Learned estimates of DFT results for real and hypothetical materials (not calculations).

When tantalum zirconium niobium oxide glass (Zr/(Ta+Zr+Nb) = 0.2, Nb/(Ta+Zr+Nb) = 0.18) is calculated with ML-r2SCAN with HSE06's shift (remark: a learned potential made the glass; this method failed a lab check), the predicted Tauc gap is 4.48 eV.
When HfRh$_{4}$ (I4/mmm, No. 139) is calculated with ML-r2SCAN, the plasma energy ħω_p is 5.13 eV.
When the (101) surface of HfNb6Mo5 (P4/mmm) is calculated with an ML model of the study of adsorption in HSE06 (starting from r2SCAN's structures), the CO adsorption energy (HSE06) is -2.82 eV.
We ran ML-r2SCAN with hybrid band edges on the Ga$_{2}$Si$_{2}$O$_{7}$/InGaAs$_{2}$ insulator-semiconductor interface (remark: a learned potential made the glass; this method failed a lab check) and found that its electron barrier from InGaAs$_{2}$ into Ga$_{2}$Si$_{2}$O$_{7}$ is 2.43 eV.
We ran ML-r2SCAN on Ga$_{4}$HgO$_{7}$ (Pmn2$_{1}$, No. 31) and found that its static k value is 10.7.
When MgGa2SiP4 (I-4) is calculated with ML-DD-r2SCANH with spin-orbit coupling, the predicted band gap E$_{g}$ is 2.24 eV.
When a C-on-P substitution in CdGe$_{2}$P$_{4}$Zn (I$\bar{4}$, No. 82) is calculated with ML-r2SCAN with HSE06 band edges (remark: further charges may be stable), the (0/-) defect level above the top of the valence band is 0.03 eV.
We ran an ML model of a dielectric-dependent hybrid + SOC on the interface of sodium tantalate with strontium hafnate on a (001) Ba$_{0.5}$Sr$_{0.5}$TiO$_{3}$ substrate (remark: this method failed a lab check) and found that its hole barrier from NaTaO$_{3}$ into SrHfO$_{3}$ is 0.24 eV.